About these data: all values are estimated by a machine-learned model of the named method and are neither calculated nor measured. Some random noise has been added.

For the boron-lithium pair (B_Si–Li_Zr) in ZrSiO₄ (I4₁/amd, No. 141), the pair binding energy (positive = bound) for neutral defects expected from estimated DFT-HSE06 is 1.19 eV.
For interstitial B sitting between the Y$_{5}$Ge$_{3}$ film and the Si(001) surface (remark: an idealized interface), the dopant segregation energy at the estimated DFT-r2SCAN level of theory is -4.04 eV.
In estimated DFT-HSE06, the neutral-interstitial binding energy associated with the Ni interstitial held at a vacancy with one N on neighbouring lattice sites in diamond cubic elemental silicon (Fd-3m) is 2.98 eV.
Estimated work of separation (relaxed, with the impurity staying on whichever surface gives the lower energy) for the interface between Au(111) and FeB-structured TiSi(001) containing 4.2e14 atoms/cm² of Al (remark: not checked against measurements) (estimated DFT-r2SCAN): 2.2 J/m2.
The interfacial segregation energy (energy at the preferred interface site, taking the semiconductor interior as zero) obtained with estimated DFT-r2SCAN for C at a site normally held by Si sitting between the Rh$_{2}$Ge film and the Si(001) surface (remark: an idealized interface) is -0.5 eV.
Our estimated r²SCAN+rVV10 estimate of the work of separation (relaxed separated slabs minus the joined interface, per unit area, with the impurity on its preferred side) for the Cu(111)/ilmenite-structured ZnTiO$_{3}$(0001) interface after the addition of 0.38 ML of H (remark: this method failed a lab check: a work of adhesion's change between two substrates) is 0.86 J/m2.
Our estimated r²SCAN+rVV10 estimate of the work of separation (relaxed separated slabs minus the joined interface, per unit area, with the impurity on its preferred side) for K(110)/anti-CdI2-structured Ta$_{2}$C(01$\bar{1}$1) with 11.5 atoms of O per square nanometre between film and substrate (remark: this method has passed no lab check, and failed one on pairs that react) is 1.8 J/m2.
The predicted binding energy of the complex (neutral pair from neutral constituents, energy cost of separating the pair) for a nearest-neighbor La_In–Mn_i pair in indium gallium zinc oxide (InGaZnO4) (P2/m, an ordered alloy), using estimated DFT-HSE06, is 0.37 eV.
